Values estimated by a neural network for real and hypothetical materials (not calculations).

ML-r²SCAN with HSE06 band edges run on lanthanum vanadium oxide LaVO₄ in I4₁/a, No. 88, Zn substituting for La, under the most favorable growth conditions for the defect (remark: further charges may be stable) finished: formation energy with Fermi level in mid gap = 1.79 eV
ML-r²SCAN with HSE06 band edges run on lanthanum gadolinium fluoride LaGdF₆ in P3₂21, No. 154, missing La atom, under the most favorable growth conditions for the defect (remark: further charges may be stable) finished: formation energy with Fermi level in mid gap = -0.61 eV
ML-r²SCAN with HSE06 band edges run on Y₂SiO₅ in P2₁/c, No. 14, N substituting for O, under the most favorable growth conditions for the defect (remark: further charges may be stable) finished: formation energy with Fermi level in mid gap = 1.29 eV
an ML model of the study of a defect (r²SCAN, against HSE06's band edges, with one trapped carrier's self-interaction removed) run on lithium tantalum niobium oxide Li₂TaNbO₆ in R3, No. 146, Pb substituting for Ta (remark: further charges may be stable) finished: defect's formation energy in mid-gap, under the growth that favours it = 1.47 eV
ML-r²SCAN+rVV10 with HSE06 band edges run on Pd₃P₂S₈ in P3̄m1, No. 164, N substituting for S, under the most favorable growth conditions for the defect (remark: further charges may be stable) finished: formation energy with Fermi level in mid gap = 2.80 eV
ML-r²SCAN with HSE06 band edges run on SrLa₅W₂O₁₂Cl₅ in P1̄, No. 2, missing Sr atom, under the most favorable growth conditions for the defect (remark: further charges may be stable) finished: formation energy with Fermi level in mid gap = 1.47 eV
ML-r²SCAN with HSE06 band edges run on ZnSiSbP in Cc, No. 9, Si-on-Zn antisite defect, under the most favorable growth conditions for the defect (remark: further charges may be stable) finished: formation energy with Fermi level in mid gap = 1.65 eV
an ML model of the study of a defect (r²SCAN, against HSE06's band edges) run on Cu₂GeTeS₂ in Imm2, No. 44, Al substituting for Cu (remark: further charges may be stable) finished: defect's formation energy in mid-gap, under the growth that favours it = 1.64 eV
ML-r²SCAN with HSE06 band edges run on Ba₂SiO₄ in Pnma, No. 62, Pr substituting for Ba, under the most favorable growth conditions for the defect (remark: further charges may be stable) finished: formation energy with Fermi level in mid gap = -0.85 eV
ML-r²SCAN+rVV10 with HSE06 band edges run on barium calcium telluride BaCa₅Te₆ in C2/m, No. 12, Pt substituting for Ca, under the most favorable growth conditions for the defect (remark: further charges may be stable) finished: formation energy with Fermi level in mid gap = 1.88 eV
ML-r²SCAN with HSE06 band edges run on half-Heusler HfCoAs, interstitial Hf, under the most favorable growth conditions for the defect (remark: further charges may be stable) finished: formation energy with Fermi level in mid gap = 5.21 eV
ML-r²SCAN with HSE06 band edges run on Y₅TeS₄NO₄ in P1̄, No. 2, O-on-N antisite defect, under the most favorable growth conditions for the defect (remark: further charges may be stable) finished: formation energy with Fermi level in mid gap = 0.76 eV
ML-r²SCAN with HSE06 band edges run on AgLiHgSiSe4 in I-4, Hg vacancy, in the growth that favours it most (remark: further charges may be stable) finished: formation energy with Fermi level in mid gap = 1.13 eV
an ML model of the study of a defect (r²SCAN, against HSE06's band edges) run on gallium nitride GaN in P6₃mc, No. 186, interstitial Br (remark: further charges may be stable) finished: defect's formation energy in mid-gap, under the growth that favours it = 8.67 eV
ML-r²SCAN with HSE06 band edges run on La₂Na₂O₂TeS in P4mm, No. 99, missing Na atom, under the most favorable growth conditions for the defect (remark: further charges may be stable) finished: formation energy with Fermi level in mid gap = -0.14 eV
an ML model of the study of a defect (r²SCAN, against HSE06's band edges) run on lanthanum indium selenide LaInSe₂ in Fd3̄m, No. 227, interstitial Ga (remark: further charges may be stable) finished: defect's formation energy in mid-gap, under the growth that favours it = 1.49 eV
ML-r²SCAN+rVV10 with HSE06 band edges run on gallium aluminum antimonide GaAl₂Sb₃ in Cc, No. 9, Sb-on-Ga antisite defect, under the most favorable growth conditions for the defect (remark: further charges may be stable) finished: formation energy with Fermi level in mid gap = 1.76 eV
ML-r²SCAN with HSE06 band edges run on copper platinum fluoride CuPtF₆ in R3̄, No. 148, Pt-on-Cu antisite defect, under the most favorable growth conditions for the defect (remark: further charges may be stable) finished: formation energy with Fermi level in mid gap = 0.86 eV
ML-r²SCAN with HSE06 band edges run on Sr₃Al₃Ge₂SbO₁₄ in P321, No. 150, Sn substituting for Ge, under the most favorable growth conditions for the defect (remark: further charges may be stable) finished: formation energy with Fermi level in mid gap = 0.84 eV
ML-r²SCAN with HSE06 band edges run on francium technetium oxide FrTcO₄ in I4₁/amd, No. 141, Cl substituting for O, under the most favorable growth conditions for the defect (remark: further charges may be stable) finished: formation energy with Fermi level in mid gap = 1.30 eV
ML-r²SCAN with HSE06 band edges run on InSbO4 in P21/c, interstitial H, in the growth that favours it most (remark: further charges may be stable) finished: formation energy with Fermi level in mid gap = -0.66 eV
ML-r²SCAN with HSE06 band edges run on BaGeB₂O₆ in C2/c, No. 15, F substituting for O, under the most favorable growth conditions for the defect (remark: further charges may be stable) finished: formation energy with Fermi level in mid gap = 0.85 eV
an ML model of the study of a defect (r²SCAN, against HSE06's band edges, with one trapped carrier's self-interaction removed) run on indium gallium phosphide In₃GaP₄ in P4̄3m, No. 215, Cr substituting for In (remark: further charges may be stable) finished: defect's formation energy in mid-gap, under the growth that favours it = 1.53 eV
ML-r²SCAN with HSE06 band edges run on Be₂GeSiP₄ in I4̄, No. 82, interstitial Na, under the most favorable growth conditions for the defect (remark: further charges may be stable) finished: formation energy with Fermi level in mid gap = 2.26 eV
ML-r²SCAN with HSE06 band edges run on SrSO₃ in P2₁/m, No. 11, F substituting for O, under the most favorable growth conditions for the defect (remark: further charges may be stable) finished: formation energy with Fermi level in mid gap = 1.74 eV
ML-r²SCAN with HSE06 band edges run on KInAgBiTe4 in Pna21, interstitial In, in the growth that favours it most (remark: further charges may be stable) finished: formation energy with Fermi level in mid gap = 1.37 eV
ML-r²SCAN+rVV10 with HSE06 band edges run on yttrium magnesium aluminum selenide YMgAlSe₄ in Imma, No. 74, Hf substituting for Y, under the most favorable growth conditions for the defect (remark: further charges may be stable) finished: formation energy with Fermi level in mid gap = -0.90 eV
an ML model of the study of a defect (r²SCAN+rVV10, against HSE06's band edges, with one trapped carrier's self-interaction removed) run on AcH₂I in P3̄m1, No. 164, Se substituting for I (remark: further charges may be stable) finished: defect's formation energy in mid-gap, under the growth that favours it = 2.65 eV
an ML model of the study of a defect (r²SCAN, against HSE06's band edges) run on Y3Ga5O12 in Ia-3d, interstitial H (remark: further charges may be stable) finished: defect's formation energy in mid-gap, under the growth that favours it = 0.61 eV
an ML model of the study of a defect (r²SCAN+rVV10, against HSE06's band edges) run on Sc3ReTeAs9Se19 in P-1, Se on Te's site (remark: further charges may be stable) finished: defect's formation energy in mid-gap, under the growth that favours it = -0.06 eV
an ML model of the study of a defect (r²SCAN+rVV10, against HSE06's band edges) run on SiSe₂ in P6₃/mmc, No. 194, interstitial Al (remark: further charges may be stable) finished: defect's formation energy in mid-gap, under the growth that favours it = 0.81 eV
an ML model of the study of a defect (r²SCAN+rVV10, against HSE06's band edges, with one trapped carrier's self-interaction removed) run on GeSe₂ in Fdd2, No. 43, Sc substituting for Ge (remark: further charges may be stable) finished: defect's formation energy in mid-gap, under the growth that favours it = 1.20 eV